Machine-learning estimates, not calculations

Nb (110) [Im-3m] on a Co2B (110) [I4/mcm] substrate | ML-predicted r²SCAN+rVV10 | work of separation: 5 J/m²
Ti3Al (0001) [P63/mmc] on a ScB2 (0001) [P6/mmm] substrate | ML-predicted r²SCAN+rVV10 | work of separation: 6.4 J/m²